Surrogate-model predictions

When one Be atom in an interstitial position paired with substitutional O on the N site at nearest-neighbour distance in sinoite (Si2N2O) is calculated with ML-predicted HSE06, the binding energy for all-neutral constituents is 2.1 eV.